Estimates, from a fitted model

Each compound, then its ML-estimated band gap [eV]
In4S2.5Se0.5 is 1.0
Sr3B2N4 is 3.5
Ba2IN is 1.9
TmCu2.82Li0.18Te3 is 0.56
KScTe2 is 1.7
NaAlS2 is 4.3
CsYbMo2O8 is 3.6
Tl1.9Cs0.1InAlTe4 is 1.1
K2Te3Ge is 1.2
Zn0.4Hg0.6O is 2.2
FeC2N2O2 is 3.4
Ag0.31Cs0.69PbI3 is 2.2
Rb2RuO3 is 0.78
CrCu4Se4 is 0.68
Na4In(SiSe3)2 is 2.4
Al0.92In0.08CuSe2 is 2.5